- melt-quenched amorphous B-Ca-O-N (cation ratio B:Ca = 65:35, N/(N+O) = 0.24): ML-r2SCAN (remark: a learned potential made the glass) low-frequency dielectric constant 8
- melt-quenched amorphous Si-Al-B-O-N (cation ratio Si:Al:B = 63:28:9, N/(N+O) = 0.2): ML-r2SCAN (remark: a learned potential made the glass) low-frequency dielectric constant 5.6
- melt-quenched amorphous B$_{0.49}$La$_{0.29}$Si$_{0.13}$Ti$_{0.09}$O$_{x}$: ML-r2SCAN (remark: a learned potential made the glass) low-frequency dielectric constant 11
- melt-quenched amorphous Ga–W–Se–S (43 at.% Ga, 30 at.% W, 11 at.% Se and 16 at.% S): ML-r2SCAN (remark: a learned potential made the glass) low-frequency dielectric constant 17